# Surrogate-model predictions (not calculations)

Within ML-r2SCAN, a Li3MoN3(100) slab (Cmc21) is found to have an ionization potential of 4.5 eV. a Ti3SiRh2(102) slab (P4/mmm) was studied in an ML model of the study of adsorption in HSE06 (starting from r2SCAN's structures), where its adsorption energy of H by HSE06 equals -1.0 eV. Within ML-HSE06, BiSF (P63mc) is found to have a predicted band gap of 2.3 eV. Mg4In2Ga5 (P2/m) was studied in ML-r2SCAN, where its plasma frequency equals 7.2 eV. Within ML-r2SCAN with HSE06 band edges, O-site F in Y3BiO3 (C2/m) (in the growth that favours it most) (remark: further charges may be stable) is found to have a formation energy with Fermi level in mid gap of 0.5 eV. Within ML-r2SCAN, a CoSn2/GaN(10-10) Schottky contact is found to have an interface energy of 1.4 J/m². Within ML-r2SCAN+rVV10, amorphous Y67N21Si12 oxynitride with 12% N (remark: a learned potential made the glass) is found to have a Young's modulus of 111 GPa. Ru3O3F8 (C2/c) was studied in ML-HSE06, where its predicted band gap equals 1.7 eV. Within an ML model of a calculation of effective masses (r2SCAN on HSE06+D3's structure, without spin-orbit coupling), Nd2GeCl2 (R-3m) is found to have a mean hole mass of 1.4 mₑ. an Y2Co3Ni3B4(30-31) slab (P6/mmm) was studied in ML-RPBE, where its adsorption energy of H by RPBE equals -0.8 eV. Ta3FeC2 (Pmmm) was studied in ML-r2SCAN, where its predicted band gap equals 0.0 eV. Within ML-HSE06, a N2GeP2(010) slab (P21/c) (from the bulk band edges) is found to have an ionization potential of 5.7 eV. Within ML-r2SCAN, Ni6AlSb (P4/mmm) is found to have a plasma frequency of 2.2 eV. Within ML-r2SCAN+rVV10, BiIr2Te3 (P-3m1) is found to have a predicted band gap of 0.0 eV. Within ML-r2SCAN, Rb6Sn43H6 (R32) is found to have a predicted band gap of 0.5 eV. Within ML-r2SCAN, the (10-11) surface of Zr3Sc3Ga10Co7 (R-3m) is found to have a surface energy of 1.6 J/m². Within ML-r2SCAN+rVV10, In2GeS (I-42d) is found to have a predicted band gap of 0.3 eV. a CrIrSi2(100) slab (P21) was studied in ML-r2SCAN, where its work function equals 4.6 eV. a NbN/Ge(110) Schottky contact was studied in ML-r2SCAN, where its interface energy equals 0.9 J/m². Within ML-r2SCAN+rVV10, Bi(0001) on BaO-ended BaZrO3(001) (cubic perovskite structure) (remark: this method failed a lab check) is found to have a work of separation of 0.3 J/m². the a-SiO2/a-HfO2 interface with Be–U oxide interlayer (cation ratio 50:50) was studied in ML-r2SCAN (remark: a learned potential made the glass; this method failed a lab check; the HfO2 is largely crystalline), where its threshold shift equals -0.06 V. Nb3TiRh2 (P4/mmm) was studied in ML-r2SCAN, where its plasma frequency equals 4.9 eV. Within ML-r2SCAN+rVV10, amorphous Zr62Ta21La17 oxide (remark: a learned potential made the glass) is found to have a density of 6.3 g/cm³. H_i migration in C9H8O (P21/c) (ion charge: 1, path: the easiest) was studied in ML-r2SCAN on a learned potential's paths, where its migration barrier equals 0.5 eV. Within ML-r2SCAN, Ca12Fe3Si6Ni (P-62m) is found to have a formation energy of -0.3 eV per atom. Rb15Tl5I16Br4 (P2/c) was studied in ML-HSE06, where its predicted band gap equals 4.1 eV. Within ML-r2SCAN+rVV10 with HSE06 band edges, Cmcm LaRh(010) on I4/mmm Bi2O2Se(103) (remark: this method failed a lab check) is found to have an electron barrier of -0.5 eV. An interstitial H atom in orthorhombic scandium tungstate (in the growth that favours it most) was studied in ML-r2SCAN with HSE06 band edges (remark: further charges may be stable), where its formation energy with Fermi level in mid gap equals 0.5 eV. In0.5Al0.5As0.75Sb0.25/Al0.4375Ga0.5625P0.1875Sb0.8125 on InP(001) was studied in ML-HSE06+SOC (remark: this method failed a lab check), where its hole barrier from the first layer into the second equals -0.4 eV. an Er2PtAu(010) slab (Pmc21) was studied in ML-r2SCAN, where its adsorption energy of H by r2SCAN equals -0.7 eV. NbMo3Te8 (P3m1) was studied in ML-r2SCAN, where its plasma frequency equals 1.1 eV. Fe-Hf-P glass (18 at.% Hf and 17 at.% P, balance Fe) was studied in ML-r2SCAN (remark: a learned potential made the glass; the modulus is about 15% above a fully relaxed glass's), where its Young's modulus equals 140 GPa.